Estimates for ideal, clean interfaces

{"formula": "L12 Ni₃Si(100)/scheelite-type SrZnF₄(001) interface", "xc": "surrogate r2SCAN+rVV10", "remark": "this method failed a lab check: work of separation", "interfacial work of separation [J m⁻²]": 0.82}
{"formula": "Pnma IrGe(001) on R-3m KYS2(0001)", "xc": "surrogate r2SCAN+rVV10", "remark": "this method failed a lab check: work of separation", "interfacial work of separation [J m⁻²]": 0.38}
{"formula": "TiSi₂(010) [Cmcm]/cubic Co₂MnSi(111) interface", "xc": "surrogate r2SCAN+rVV10", "interfacial work of separation [J m⁻²]": 4.61}
{"formula": "fcc Cu(111)/face-centered cubic Pb(111) interface", "xc": "surrogate r2SCAN+rVV10", "interfacial work of separation [J m⁻²]": 1.94}